Machine-learning estimates, not calculations

I4/mmm TiGa3(101)/Fm-3m Pb(110) stack
functional: surrogate r2SCAN+rVV10
W_sep: 1.6 J m⁻²

P6/mmm Li3N(11-20)/Pnma MoO3(100) stack
functional: surrogate r2SCAN+rVV10
W_sep: 1.65 J m⁻²

F-43m ScPtSb(110)/R-3m KNdTe2(10-14) stack
functional: surrogate r2SCAN+rVV10
W_sep: 0.84 J m⁻²

Pm-3m ZrRu(111)/P-3m1 Rb2PtC2(11-20) stack
functional: surrogate r2SCAN+rVV10
remark: this method failed a lab check: work of separation
W_sep: 1.41 J m⁻²

Pm-3m HoRh(111)/P6_422 TaSi2(0001) stack
functional: surrogate r2SCAN+rVV10
W_sep: 4.02 J m⁻²

R-3m Sb(0001)/P6/mmm NbAu2(10-11) stack
functional: surrogate r2SCAN+rVV10
W_sep: 1.35 J m⁻²

P6/mmm AlB2(10-11)/I4/mmm KrF2(101) stack
functional: surrogate r2SCAN+rVV10
remark: this method failed a lab check: work of separation
W_sep: 4.61 J m⁻²

Imma BaAg2(011)/Cmmm Ta5B6(010) stack
functional: surrogate r2SCAN+rVV10
W_sep: 2.22 J m⁻²

R-3m TlBiTe2(0001) on Cmc21 Rb2Se3(110)
functional: surrogate r2SCAN+rVV10
W_sep: 0.4 J m⁻²

I4/mmm K2UO4(001)/P-3m1 Li2CeN2(0001) stack
functional: surrogate r2SCAN+rVV10
W_sep: 0.72 J m⁻²

Pmc2_1 AlInN2(010) [wurtzite (10-10)]/Pbcn BiVO4(010) stack
functional: surrogate r2SCAN+rVV10
W_sep: 1.12 J m⁻²

Pnma HfSi(001)/Fm-3m RbCl(100) stack
functional: surrogate r2SCAN+rVV10
remark: this method failed a lab check: work of separation
W_sep: 0.46 J m⁻²

Im-3m W(100)/P4/mbm Nb3B2(100) stack
functional: surrogate r2SCAN+rVV10
W_sep: 6.56 J m⁻²

P2_12_12_1 BaSiO3(001)/F-43m GaN(110) stack
functional: surrogate r2SCAN+rVV10
W_sep: 1.32 J m⁻²

I4/mcm Hf2Ge(112)/Fm-3m CoSi2(110) stack
functional: surrogate r2SCAN+rVV10
W_sep: 3.71 J m⁻²

film of Ca(111) on Ta-terminated Ta2B(001) (CuAl2 structure)
functional: surrogate r2SCAN+rVV10
remark: this method has passed no lab check, and failed one on pairs that react
W_sep: 2.17 J m⁻²

P6_3mc MoN(10-10)/I-42d MgSiAs2(001) stack
functional: surrogate r2SCAN+rVV10
remark: this method failed a lab check: work of separation
W_sep: 2.18 J m⁻²

P6222 TaGe2(10-10) on I41/a SrWO4(112)
functional: surrogate r2SCAN+rVV10
remark: this method failed a lab check: work of separation
W_sep: 1.12 J m⁻²

Pbam Ru5Si3(010)/F-43m YNiSb(110) stack
functional: surrogate r2SCAN+rVV10
remark: this method failed a lab check: work of separation
W_sep: 2.89 J m⁻²

I4/mcm Ir3Si(101)/Im-3m K(110) stack
functional: surrogate r2SCAN+rVV10
W_sep: 1.47 J m⁻²

R-3m KLaTe2(10-14) on Pmn21 Ag3PS4(100)
functional: surrogate r2SCAN+rVV10
W_sep: 0.59 J m⁻²

Pnma Nb2C(100)/P-42_1c Pd4Se(100) stack
functional: surrogate r2SCAN+rVV10
W_sep: 4.29 J m⁻²

I4/mmm La2BiO2(103)/R-3m RbTmS2(10-14) stack
functional: surrogate r2SCAN+rVV10
remark: this method failed a lab check: work of separation
W_sep: 1.18 J m⁻²

Rh(111) on YPO4(100) (zircon structure)
functional: surrogate r2SCAN+rVV10
remark: this method failed a lab check: a work of adhesion's change between two substrates
W_sep: 0.9 J m⁻²

P6/mmm YB2(10-10)/P-3m1 Sb2Te(0001) stack
functional: surrogate r2SCAN+rVV10
W_sep: 2.03 J m⁻²

film of Na(110) on CoSi2(110) (fluorite structure)
functional: surrogate r2SCAN+rVV10
remark: this method has passed no lab check, and failed one on pairs that react
W_sep: 1.5 J m⁻²

I4/mcm Mo5Ge3(101) on P63/mmc V2AlC(0001)
functional: surrogate r2SCAN+rVV10
W_sep: 5.03 J m⁻²

P-3m1 SiTe2(01-11) on Fd-3m LaPt2(100)
functional: surrogate r2SCAN+rVV10
W_sep: 2.35 J m⁻²

Cmcm DyCl3(010)/P-3m1 BaMg2Sb2(10-11) stack
functional: surrogate r2SCAN+rVV10
W_sep: 0.35 J m⁻²

P6_3/mmc Ti(10-10)/R-3m Bi2Se3(0001) stack
functional: surrogate r2SCAN+rVV10
remark: this method failed a lab check: work of separation
W_sep: 3.24 J m⁻²

P63/mmc Nb4AlC3(0001) on Pm-3n Nb3Pt(111)
functional: surrogate r2SCAN+rVV10
W_sep: 4.13 J m⁻²

P4_12_12 SiO2(101)/Pnma SrCaGe(001) stack
functional: surrogate r2SCAN+rVV10
W_sep: 2.88 J m⁻²